Surrogate-model predictions for real and hypothetical materials.

Within ML-r2SCAN+rVV10, amorphous In47Mg21Sn18Ge14 oxide (remark: a learned potential made the glass) is found to have a Young's modulus of 110 GPa.

amorphous Al43Hf38Co19 oxide was studied in ML-r2SCAN+rVV10 (remark: a learned potential made the glass), where its Young's modulus equals 146 GPa.

Within ML-r2SCAN+rVV10, amorphous Sc59Si27Cu14 oxide (remark: a learned potential made the glass) is found to have a Young's modulus of 108 GPa.

amorphous Hf84Cu16 oxide was studied in ML-r2SCAN+rVV10 (remark: a learned potential made the glass), where its Young's modulus equals 142 GPa.